Machine-learning estimates for real and hypothetical materials

With ML-r2SCAN, we obtain for RbTi3VO10 (Pbam) a formation energy of -2.77 eV per atom.